Calculated results with some random noise added

When V_C-Mg_Si in 4H-silicon carbide (P63mc, #186) is calculated with approximate HSE06, the transition level above valence band (+1/0) is 0.4 eV.